Estimates, from a fitted model

compound | ML-estimated Debye temperature Θ_D [K]
In0.7Cr0.3Cu0.4Te2 (Pbcm) = 170
Be2Zn12As7 = 270
Zr2CoRu5Ga2 = 370
Be3As2 (beryllium arsenide) = 500
SiGeAs = 310
Ag2Ge = 220
ZrRuSe = 320
Rb3Bi2As3O12 = 270